# Estimates from a network trained on simulations (not calculations)

ML-r2SCAN meta-GGA run on Rb₂Mg₂O₃ in P2₁/c, monoclinic finished: isotopically pure average lattice thermal conductivity at 300 K (r2SCAN, BTE) = 2.72 W/m·K
ML-r2SCAN meta-GGA run on K₂Rb₆Sc₂Nb₃Ag₃S₁₆ in C2, monoclinic, temperature: 300 finished: isotopically pure average lattice thermal conductivity at 300 K (r2SCAN, BTE) = 0.323 W/m·K
ML-r2SCAN+rVV10 run on CsInTe2 in P21, at 300 K finished: isotopically pure lattice thermal conductivity = 0.40 W/m·K
ML-r2SCAN meta-GGA run on Ag2S in P43212, at 300 K finished: isotopically pure lattice thermal conductivity = 0.57 W/m·K